Machine-learning estimates, not calculations

formula & functional & remark & work of separation [J/m²] \\
\hline
SrBi2Ta2O9 (110) (Cmc21) on a MoS2 (0001) (P63/mmc) substrate & ML-predicted r2SCAN+rVV10 & - & 0.35 \\
CoSi (111) (P213) on a LuRh2 (111) (Fd-3m) substrate & ML-predicted r2SCAN+rVV10 & - & 3.9 \\
Li (111) (Im-3m) on a Ru7B3 (0001) (P63mc) substrate & ML-predicted r2SCAN+rVV10 & - & 3.3 \\
Fd-3m ScNi2(111) on Pm-3m VIr3(111) & ML-predicted r2SCAN+rVV10 & - & 5 \\
Ag (110) (Fm-3m) on a Cu3TaS4 (110) (P-43m) substrate & ML-predicted r2SCAN+rVV10 & this method failed a lab check: work of separation & 0.95 \\
CoAl (110) in contact with Ca-terminated CaSnO3 (010) & ML-predicted r2SCAN+rVV10 & this method failed a lab check: a work of adhesion's change between two substrates & 1.15 \\
W (100) (Im-3m) on a NaLuS2 (10-14) (R-3m) substrate & ML-predicted r2SCAN+rVV10 & this method failed a lab check: work of separation & 1.57 \\
ScAl3 (100) (Pm-3m) on an Ag2ZnSnS4 (001) (I-42m) substrate & ML-predicted r2SCAN+rVV10 & this method failed a lab check: work of separation & 1.44 \\
InBi (102) (P4/nmm) on a ZrTe (10-11) (P-6m2) substrate & ML-predicted r2SCAN+rVV10 & - & 1.56 \\
I4/mcm Ta5Si3(211) on Fm-3m ScS(100) & ML-predicted r2SCAN+rVV10 & - & 1.68 \\
Ni3Se2 (11-20) (R32) on an Ag2GeO3 (001) (P212121) substrate & ML-predicted r2SCAN+rVV10 & this method failed a lab check: work of separation & 2.15 \\
Ru (0001) (P63/mmc) on a NiSi3P4 (102) (I-42m) substrate & ML-predicted r2SCAN+rVV10 & this method failed a lab check: work of separation & 3.19 \\
SiTe2 (0001) (P-3m1) on an Ag2F (01-11) (P-3m1) substrate & ML-predicted r2SCAN+rVV10 & - & 0.78 \\
I4/mcm Cr5B3(112) on P63/mcm Ti5Si3(0001) & ML-predicted r2SCAN+rVV10 & - & 4.5 \\
GdTaO4 (11-1) (P2/c) on a BAsO4 (100) (I-4) substrate & ML-predicted r2SCAN+rVV10 & - & 0.61 \\
TiAl3 (101) (I4/mmm) on a BaAg5 (0001) (P6/mmm) substrate & ML-predicted r2SCAN+rVV10 & - & 2.34 \\